Machine-learning estimates, not calculations

Crystal, Functional, Work of interfacial separation [J/m^2]
I-42d MgGeP2 (110) with a F-43m ScPtSb (110) overlayer, ML-predicted r2SCAN+rVV10, 1.53
I41/amd YSi2 (101) with a Fm-3m Co2FeSi (100) overlayer, ML-predicted r2SCAN+rVV10, 3.94